Approximate values from a learned model (not simulated directly):

compound	symmetry	case	method	remark	result
KLiHfTe3	P-1, #2	-	ML-r²SCAN	-	electronic permittivity 7.91
PdTe bilayer	-	-	ML-r²SCAN+rVV10	this method failed a lab check	work of separation 0.761 J/m²
Ca2N/monolayer antimonene junction	-	-	ML-r²SCAN+rVV10 with HSE06 band edges	this method failed a lab check	electron barrier 0.63 eV
ZrCu5Al	C2/m	(711) surface	ML-r²SCAN	-	surface energy 1.80 J/m2
Pd (100)/monolayer WSSe (S side down) junction	-	-	ML-r²SCAN+rVV10 with HSE06 band edges	this method failed a lab check	electron barrier 0.91 eV
NbZn2In3GaPt8	C2/m, #12	-	ML-r²SCAN	-	plasma frequency 4.13 eV
V2TeSeO11	P-3, #147	-	ML-r²SCAN	-	shear modulus 50 GPa
Si3H5N7O5	Cmmm, #65	-	ML-r²SCAN+rVV10	-	electron effective mass 1.54 m_e
amorphous Ga79Hf11Nb4Ge6	-	-	ML-r²SCAN	a learned potential made the glass; the modulus is about 15% above a fully relaxed glass's	Young's modulus 83 GPa
Ca2ZnO2Br	R-3m, #166	(10-14) surface plane	ML-r²SCAN	-	ionization potential 4.11 eV
MgSc2Hg3Te7	P-1, #2	-	ML-r²SCAN	-	electronic permittivity by r2SCAN 10.7
SrCaRu2Si4	Pm, #6	-	ML-r²SCAN	-	plasma frequency 3.62 eV
CrSe2Cl2 bilayer	-	-	ML-r²SCAN+rVV10	this method failed a lab check	work of separation 0.232 J/m²
BiAu9	R-3m, #166	-	ML-r²SCAN+rVV10	-	bulk modulus 136 GPa
a-SiO2/a-HfO2 (oxide layer: 75% Ho + 25% Y)	-	-	ML-r²SCAN	a learned potential made the glass; this method failed a lab check; the HfO2 is largely crystalline	threshold shift -0.352 V
β-(Al0.375Ga0.625)2O3/β-Al0.75In0.25GaO3 interface, (010) orientation, at the in-plane lattice constant of β-Al0.25Ga1.75O3	-	-	an ML model of a dielectric-dependent hybrid + spin-orbit coupling	this method failed a lab check	hole barrier from the first layer into the second 0.00 eV